## Pnma SnS(100) on Ama2 Sr2SnS4(100)
ML-r²SCAN+rVV10 with HSE06 band edges results
ΔEv (SnS relative to Sr2SnS4): 1.50 eV

## Ag4ScY3Se6S2 in P-31m, trigonal
ML-HSE06 results
predicted band-gap energy: 2.23 eV